# Approximate values from a learned model for real and hypothetical materials

At the ML-r2SCAN+rVV10 level, P63/mmc Tc(0001) on Pbcm TlF(100) (remark: this method failed a lab check) shows a work of separation of 0.77 J/m2.
At the ML-r2SCAN+rVV10 level, FeSe2 (101) [Pnnm] on WSi2 (101) [I4/mmm] (remark: this method failed a lab check) shows a work of separation of 1.69 J/m2.
According to ML-r2SCAN+rVV10, Cmcm Fe3Al2Si4(010) on P63/mmc WSe2(0001), fit 2 (remark: this method failed a lab check) has a work of separation of 0.91 J/m2.
According to ML-r2SCAN+rVV10, Pnma Pt3Ge2(100) on Cc Cu2SiS3(010) (remark: this method failed a lab check) has a work of separation of 1.52 J/m2.
At the ML-r2SCAN+rVV10 level, Sr2ZnN2 (001) [I4/mmm] on Ir (111) [Fm-3m] (remark: this method failed a lab check) shows a work of separation of 1.37 J/m2.
According to ML-r2SCAN+rVV10, CoB (110) [Pnma] on Pt2Si (100) [I4/mmm] (remark: this method failed a lab check) has a work of separation of 3.42 J/m2.
According to ML-r2SCAN+rVV10, SiC2N4 (110) [Pn-3m] on BiGaO3 (001) [Pcca] (remark: this method failed a lab check) has a work of separation of 0.78 J/m2.
At the ML-r2SCAN+rVV10 level, TaIrTe4 (001) [Pmn21] on In (110) [I4/mmm] (remark: this method failed a lab check) shows a work of separation of 0.49 J/m2.
At the ML-r2SCAN+rVV10 level, BaMg2Bi2 (0001) [P-3m1] on RbNdS2 (10-14) [R-3m] (remark: this method failed a lab check) shows a work of separation of 0.70 J/m2.
According to ML-r2SCAN+rVV10, Cu2CdSiTe4 (001) [I-42m] on Ba3As2O8 (01-12) [R-3m] (remark: this method failed a lab check) has a work of separation of 0.49 J/m2.
At the ML-r2SCAN+rVV10 level, FeAl6 (001) [Cmcm] on VP (10-10) [P63/mmc] (remark: this method failed a lab check) shows a work of separation of 2.28 J/m2.
According to ML-r2SCAN+rVV10, YGe3 (010) [Cmcm] on Sr4P2O (110) [I4/mmm] (remark: this method failed a lab check) has a work of separation of 1.19 J/m2.